Estimates for ideal, clean interfaces

We ran ML-estimated r2SCAN+rVV10 on Hf(10-11) [P6_3/mmc] covered by Ti5Si3(10-11) [P6_3/mcm] and found that its work of separation is 3.78 J/m².

When YPO4(110) [I4_1/amd] covered by NiTe2(0001) [P-3m1] is calculated with ML-estimated r2SCAN+rVV10 (remark: this method failed a lab check: work of separation), the work of separation is 0.29 J/m².

We ran ML-estimated r2SCAN+rVV10 on V3Si(111) [Pm-3n] covered by BaAg5(10-10) [P6/mmm] and found that its work of separation is 2.64 J/m².

When Ba2ZnBi2(010) [Ibam] covered by Ni3Si(100) [Pm-3m] is calculated with ML-estimated r2SCAN+rVV10 (remark: this method failed a lab check: work of separation), the work of separation is 1.9 J/m².

When ZnF2(100) [P4_2/mnm] covered by Y2GeO5(20-1) [C2/c] is calculated with ML-estimated r2SCAN+rVV10, the work of separation is 1.29 J/m².

When MgAl2O4(110) [Fd-3m] covered by BaMgF4(010) [Cmc2_1] is calculated with ML-estimated r2SCAN+rVV10, the work of separation is 0.98 J/m².

We ran ML-estimated r2SCAN+rVV10 on Gd2BiO2(103) [I4/mmm] covered by Bi3Se4(0001) [R-3m] and found that its work of separation is 0.91 J/m².

We ran ML-estimated r2SCAN+rVV10 on CrB4(101) [Pnnm] covered by ErMg(100) [Pm-3m] and found that its work of separation is 3.79 J/m².

We ran ML-estimated r2SCAN+rVV10 on Pm-3m BaZrO3(100) on Pbca ZnSb(010) and found that its work of separation is 0.56 J/m².

When GeTe(11-20) [R3m] covered by CuAlSe2(101) [I-42d] is calculated with ML-estimated r2SCAN+rVV10, the work of separation is 0.62 J/m².

We ran ML-estimated r2SCAN+rVV10 on Fm-3m YSe(100) on Cmcm BaZnOS(010) (remark: this method failed a lab check: work of separation) and found that its work of separation is 0.66 J/m².

When Cmcm LaRh(001) on R32 Ni3S2(01-12) is calculated with ML-estimated r2SCAN+rVV10, the work of separation is 2.74 J/m².